Surrogate-model predictions

When antifluorite K2S(111) grown on cuprite Cu2O(111) is calculated with ML-predicted r²SCAN+rVV10, the work of separation is 0.62 J/m². When tetragonal Ba2Nb5O9(001) grown on cubic CsPbF3(100) is calculated with ML-predicted r²SCAN+rVV10 (remark: this method failed a lab check: work of separation), the work of separation is 1.19 J/m². When rhombohedral Ti5Al2C3(0001) grown on β-YSF(0001) is calculated with ML-predicted r²SCAN+rVV10 (remark: this method failed a lab check: work of separation), the work of separation is 1.53 J/m². We ran ML-predicted r²SCAN+rVV10 on tetragonal MnGa(001) grown on orthorhombic RuP2(101) (remark: this method failed a lab check: work of separation) and found that its work of separation is 3.4 J/m². When hexagonal Co(0001) grown on cubic ZrRu(111) is calculated with ML-predicted r²SCAN+rVV10, the work of separation is 3.89 J/m². When bcc Mo(100) grown on tetragonal CuInS2(110) is calculated with ML-predicted r²SCAN+rVV10 (remark: this method failed a lab check: work of separation), the work of separation is 2.78 J/m². We ran ML-predicted r²SCAN+rVV10 on trigonal Ta2C(10-10) grown on cubic FeNi3(100) and found that its work of separation is 5.7 J/m². When trigonal Ti3O(0001) grown on tetragonal GeO2(101) is calculated with ML-predicted r²SCAN+rVV10 (remark: this method failed a lab check: work of separation), the work of separation is 6.97 J/m². We ran ML-predicted r²SCAN+rVV10 on C15 YPt2(110) grown on cubic Laves phase PrPt2(100) and found that its work of separation is 3.47 J/m². When cubic Li2Te(111) grown on rhombohedral RbDyS2(10-14) is calculated with ML-predicted r²SCAN+rVV10, the work of separation is 0.62 J/m². We ran ML-predicted r²SCAN+rVV10 on orthorhombic Y3Ge5(011) grown on fcc Au(100) and found that its work of separation is 2.32 J/m². When cubic Fe(110) grown on orthorhombic CaZrO3(100) is calculated with ML-predicted r²SCAN+rVV10 (remark: this method failed a lab check: work of separation), the work of separation is 1.81 J/m².